Estimated by a model fitted to DFT

ML-predicted HSE06 gives I on O's site next to Na on Hf's site in monoclinic HfO2 [P21/c] (remark: shallow levels aren't counted) a charge-state transition level (0/+2) referenced to the VBM of 1.53 eV. ML-HSE06 gives Si on S's site next to Ti on W's site in 2H-WS2 [P63/mmc] an association energy for Si_S⁰ + Ti_W⁰ → (Si_S-Ti_W)⁰ (isolated defects minus complex) of 0.51 eV.